Surrogate-model predictions

[estimated HSE06] 4H-SiC (P63mc), Mg in place of one C atom next to Sc replacing a Si atom: neutral binding energy = 2.01 eV